ZrTaFe [Imma] was studied in ML-r²SCAN, where its plasma frequency equals 3.22 eV. Al₇Ba₂Sr₄Y₄ [I4/m, No. 87] was studied in ML-r²SCAN, where its plasma frequency equals 1.70 eV. As₃La₈PtS₄ [R-3m, No. 166] was studied in ML-r2SCAN+rVV10, where its plasma frequency equals 2.22 eV. BiAg4 [Immm] was studied in ML-r²SCAN, where its plasma frequency equals 5.75 eV. Within ML-r²SCAN, Al₂AuLaRh [P4/nmm, No. 129] is found to have a plasma frequency of 3.99 eV. Within ML-r²SCAN, V8Zr [I4/mmm] is found to have a plasma frequency of 4.18 eV. La₃Sb₅Ti [C222₁, No. 20] was studied in ML-r2SCAN+rVV10, where its plasma frequency equals 2.99 eV. Within ML-r²SCAN, CoGa₂Mn₁₀Si₃Ta [Cmm2, No. 35] is found to have a plasma frequency of 2.06 eV. Pd₃Rh₂STaZn₃ [P4mm, No. 99] was studied in ML-r²SCAN, where its plasma frequency equals 3.64 eV. Sc24Ga3Sb12Se8S [C2/m] was studied in ML-r²SCAN, where its plasma frequency equals 2.43 eV. Within ML-r²SCAN, Mg₆Zn₅ [P1, No. 1] is found to have a plasma frequency of 5.43 eV. Within ML-r²SCAN, IrSm [Pm-3m, No. 221] is found to have a plasma frequency of 3.86 eV. Th2Mn3Al [R-3m] was studied in ML-r²SCAN, where its plasma frequency equals 2.62 eV. Within ML-r2SCAN+rVV10, from the Fermi surface, Cs18Ba6MgIr5 [P-3m1] is found to have an average plasma frequency of 1.44 eV. Within ML-r²SCAN, Dy₂GaPd₂ [C2/c, No. 15] is found to have a plasma frequency of 3.00 eV. VCo6Pt2 [P-62m] was studied in ML-r²SCAN, where its plasma frequency equals 3.80 eV. Within ML-r²SCAN, NbAuGa2 [P4/mmm] is found to have a plasma frequency of 5.09 eV. LaNbNiNpSn₃Zn₂ [P-3m1, No. 164] was studied in ML-r²SCAN, where its plasma frequency equals 1.88 eV. Ba2ScRh7As3 [I-4m2] was studied in ML-r²SCAN, where its plasma frequency equals 2.95 eV. Fe₂S₄V [P-1, No. 2] was studied in ML-r²SCAN, where its plasma frequency equals 1.03 eV. Within ML-r²SCAN, Al₂HfNbZn₈ [Fmmm, No. 69] is found to have a plasma frequency of 3.80 eV. AgPd₂Y₄Zr₁₁ [P4mm, No. 99] was studied in ML-r²SCAN, where its plasma frequency equals 2.76 eV. Within ML-r²SCAN, Ga₈LaPt₄Sr₃ [P4/mmm, No. 123] is found to have a plasma frequency of 4.03 eV. Co₄Ni₇Pt [P-1, No. 2] was studied in ML-r²SCAN, where its plasma frequency equals 5.45 eV. Within ML-r²SCAN, YMo3B7 [Pnma] is found to have a plasma frequency of 2.68 eV. Within ML-r²SCAN, AuSc₆Ti₂ [Cmmm, No. 65] is found to have a plasma frequency of 1.96 eV. Within ML-r²SCAN, Au₅CaZn [I-4m2, No. 119] is found to have a plasma frequency of 5.08 eV. Within ML-r²SCAN, INi₂Y₂ [C2, No. 5] is found to have a plasma energy ħω_p (r2SCAN) of 1.91 eV. Within ML-r²SCAN, Sc5Ag6Pt [Immm] is found to have a plasma frequency of 3.49 eV. Within ML-r²SCAN, MgMnPd [P2₁/c, No. 14] is found to have a plasma frequency of 3.16 eV. Ca₅Cu₂LaSiSn₄ [Pmm2, No. 25] was studied in ML-r²SCAN, where its plasma frequency equals 2.21 eV. Within ML-r²SCAN, Ca2Au8Sn [C2/m] is found to have a plasma frequency of 4.57 eV.